The numbers that follow are not calculations or measurements: all are machine-learned estimates of what the specified method would give. Some random noise has been added.

Applied to the Zn_Ge–Na_i pair in zinc blende SiGe (modeled as an ordered alloy), estimated HSE06 hybrid DFT gives the complex binding energy for neutral pair from neutral constituents (positive = bound) as 1.3 eV.
Estimated HSE06 hybrid DFT | a substitutional bromine impurity adjacent to a substitutional manganese impurity in diamond cubic silicon | association energy for neutral pair from neutral constituents (positive if bound) | 2.2 eV
Evaluating the binding energy (positive if they attract) (between neutral defects) for an interstitial iron atom neighboring the germanium vacancy (Fe_i–V_Ge) in zinc-blende Si0.5Ge0.5 (No. 216, an ordered alloy) with estimated HSE06 hybrid DFT gives about 3.49 eV.
For a system consisting of the F–Cr complex (F_i–Cr_i) in zincblende Si0.5Ge0.5 (F-43m, chemically ordered alloy), the estimated HSE06 hybrid DFT E_bind for neutral pair from neutral constituents (positive = bound) is about 0.7 eV.
For the complex binding energy (> 0 is attractive) for neutral defects of the Ni$_{\mathrm{i}}$–Sc$_{\mathrm{i}}$ complex in Si (elemental silicon), estimated HSE06 hybrid DFT yields about 1.1 eV.
The interstitial detachment energy (cost of moving the added interstitial far from the cluster, all species neutral) obtained with estimated HSE06 hybrid DFT for the complex formed when one vanadium atom in an interstitial position joins a monovacancy with four Si substituted in its first shell in Ge is 3.9 eV.
